Neural-network predictions for real and hypothetical materials:

According to ML-r2SCAN+rVV10, the 1L MoSe2/Ti2CCl2 interface has an unrelaxed W_sep of 0.29 J/m2.